Machine-learned estimates follow: all values approximate what the named method would give, and none is a calculation or measurement. Some random noise has been added.

When an interstitial Ti atom bound to a cluster of one Te substituted next to a vacancy in germanium is treated with ML-HSE06, the interstitial binding energy (relative to the existing neutral cluster and a distant neutral interstitial, positive if bound) is 2.6 eV.
The total neutral-cluster binding energy obtained with ML-HSE06 for the dopant-decorated vacancy Mg2Sb2V in silicon is 7.1 eV.
ML-r2SCAN+rVV10 puts the work of separation (relaxed, with the impurity staying on whichever surface gives the lower energy) for a layer of Pt(111) on a substrate of Ti-ended 211 MAX-type Ti2AlC(0001) with B at a dose of 8.9e14 cm^-2 sandwiched between them (remark: this method has passed no lab check, and failed one on pairs that react) at about 5.6 J/m2.
The relaxed work of separation (cost per unit area of detaching the film, with the impurity on the more favourable face) for a film of CoAl(110) on Mo-ended A15-type Mo3Si(001) with 4.9 atoms of Ti per square nanometre at the interface (remark: this method has passed no lab check, and failed one on pairs that react), according to ML-r2SCAN+rVV10, is about 3.5 J/m².
The ML-r2SCAN result for the segregation energy (dopant energy at the best interface site minus that inside the semiconductor) of a single Hf interstitial sitting between the EuSi2 film and the Si(110) surface (remark: an idealized interface) is -3.4 eV.
Our ML-HSE06 estimate of the binding energy (energy released when two neutral defects form a neutral pair) for a single Sb atom replacing Ge immediately neighbouring the Ru interstitial in germanium is 0.60 eV.
The value we adopt for the ML-r2SCAN+rVV10 relaxed work of separation (impurity left on the energetically preferred surface) of a layer of Ir(111) on a substrate of B-ended aluminium diboride-type TiB2(0001) with 1.3e15 F atoms per square centimetre sandwiched between them (remark: this method has passed no lab check, and failed one on pairs that react) is 0.78 J/m2.
The value we adopt for the ML-HSE06 pair stabilization energy (energy saved by combining two neutral defects into a neutral complex) of Zn at a site normally held by Zr directly beside Re occupying one Zr site in zircon, ZrSiO4 is 2.70 eV.
The entry for Zn at an interstitial site in the first coordination shell of the Na_i defect in La2O3 records the ML-HSE06 binding energy (neutral pair relative to its separate neutral parts, positive if bound) as about 1.47 eV.
